# Output of a DFT surrogate for possibly hypothetical materials (not first-principles results)

Formula & Symmetry & Case & Theory & Remark & Transition level below conduction band (+1/0) [eV] \\
\hline
Ca$_3$Ti$_2$O$_7$ & I4/mmm & Nb at the Ti position & ML-r²SCAN with HSE06 band edges & further charges may be stable & 0.00 \\